Task: estimate the ML-r2SCAN meta-GGA result for a CaYPt2(103) slab (P4/mmm).
Answer: WF 3.0 eV